Surrogate-model predictions

α-quartz SiO2 (P3221), vacancy-Al pair (VSi–AlSi); surrogate DFT-HSE06; E_bind ((Al_Si–V_Si)^{-4} from Al_Si^{-1} + V_Si^{-3}, positive if bound): -1.33 eV
alpha-Al2O3 (R-3c), O-Fe pair (OAl–FeAl); estimated DFT-HSE06 (remark: shallow levels aren't counted); (+3/+2) defect level above the top of the valence band: 0.49 eV
Hf1 O4 Zr1 (Pc), vacancy-Be pair (VHf–BeHf), an ordered alloy; estimated DFT-HSE06 (remark: shallow levels aren't counted); acceptor ionization energy (0/-1): 1.49 eV
4H-SiC, Sb-O pair (SbC–OC); estimated DFT-HSE06; E_bind (neutral defects, positive if bound): 1.38 eV
ferroelectric orthorhombic HfO2, Sc-Fe pair (ScHf–FeHf); estimated DFT-HSE06 (remark: shallow levels aren't counted); (0/-1) defect level below the bottom of the conduction band: 4.97 eV
zinc-blende ZnTe (F-43m), Mn_i diffusion, q = +1; surrogate DFT-r2SCAN; migration barrier: 0.43 eV
cubic BAs (F-43m), Al on B's site next to F on As's site; ML-predicted DFT-HSE06; E_bind ((Al_B–F_As)^{-1} from Al_B^{0} + F_As^{-1}, positive if bound): 1.66 eV
bixbyite In2O3 (Ia-3), Fe on In's site next to interstitial Cu; ML-predicted DFT-HSE06; E_bind (EF at midgap, positive if bound): 0.55 eV
Ga1 In1 O4 Zn1 (P2/m), Sc-La pair (ScGa–LaZn), an ordered alloy; ML-estimated DFT-HSE06; E_bind (neutral defects, positive if bound): 0.1 eV
2H-WSe2 (P63/mmc), Cd on W's site next to interstitial C; ML-predicted DFT-HSE06; E_bind (EF at the CBM, positive if bound): 1.49 eV
tetragonal SrTiO3, P-Mn pair (PO–MnTi); ML-predicted DFT-HSE06; E_bind ((Mn_Ti–P_O)^{+7} from Mn_Ti^{0} + P_O^{+7}, positive if bound): 0.56 eV
diamond-cubic Ge (Fd-3m), C-In pair (C_i–In_Ge); ML-predicted DFT-HSE06; E_bind (neutral defects, positive if bound): 0.93 eV
monoclinic ZrO2 (P21/c), As on O's site next to Ge on Zr's site; estimated DFT-HSE06; E_bind (neutral defects, positive if bound): 1.51 eV
wurtzite BeO (P63mc), K on Be's site next to P on Be's site; surrogate DFT-HSE06 (remark: shallow levels aren't counted); (-2/-4) defect level below the bottom of the conduction band: 0.82 eV
molybdenite (MoS2) (P63/mmc), F-Re pair (F_i–Re_Mo); ML-estimated DFT-HSE06; E_bind ((Re_Mo–F_i)^{0} from Re_Mo^{+1} + F_i^{-1}, positive if bound): 0.35 eV
diamond cubic Si (Fd-3m), interstitial Cl next to interstitial F; ML-predicted DFT-HSE06; E_bind ((Cl_i–F_i)^{0} from Cl_i^{+1} + F_i^{-1}, positive if bound): 1.34 eV